Wherever a method is named below, the value is a machine-learned estimate of what it would give, not a calculation or measurement. Some random noise has been added.

If ML-DFT-HSE06 is used for Zn in an interstitial position next to Sc on the Ca site in fluorite CaF2, the resulting binding energy (positive if they attract) (between neutral defects) is about 0.47 eV.
This section concerns the interface between Bi(0001) and NiSi2(110) containing silicon at a dose of 1.1e15 cm^-2 (remark: this method has passed no lab check, and failed one on pairs that react), whose relaxed separation energy per unit area in ML-r2SCAN+rVV10 is 0.5 J m⁻².
The work of separation that ML-DFT-r2SCAN assigns to the Fe(110)-on-MgSiN2(100) interface carrying 4.7 atoms/nm² of carbon (remark: not checked against measurements) is 2.1 J m⁻².
Within the ML-DFT-r2SCAN approximation, the relaxed separation work for Al-ended Ta2AlC(0001) covered first with an amount of nitrogen equivalent to 0.60 ML and then with In(101) (remark: not checked against measurements) takes the value 0.7 J m⁻².
